We used a machine-learned model to estimate what the named method would give for every value below; these are not calculations or measurements. Some random noise has been added.

Density functional theory with ML-estimated HSE06 puts the complex binding energy (sum of the two neutral formation energies minus that of the neutral pair) for Mn on the Si sublattice and one Cd atom in place of a host Si atom side by side in SiGe, ordered as zinc blende (the real alloy is random) at 0.11 eV.
Note on the nearest-neighbour configuration of a single Cr interstitial and Cr at an interstitial site in Si (Fd-3m): complex binding energy (sum of the two neutral formation energies minus that of the neutral pair) with ML-estimated HSE06 is 0.8 eV.
At the ML-estimated HSE06 level, the defect-pair binding energy (all species neutral, positive for attraction) for the Ru_Ge substitutional defect with the Ag_Si substitutional defect as its nearest neighbour in SiGe, ordered as zinc blende (the real alloy is random) is about 0.5 eV.
For Ge (Fd-3m) with a substitutional Au atom sitting right next to C at a site normally held by Ge, the pair binding energy (energy of the isolated neutral defects minus that of the neutral pair) expected from ML-estimated HSE06 is about 0.8 eV.
For a system consisting of Ta on the Ge sublattice and substitutional F on the Si site on neighbouring sites in SiGe, ordered as zinc blende (the real alloy is random) (remark: all defects neutral), the ML-estimated HSE06 defect-pair binding energy is about 2.4 eV.
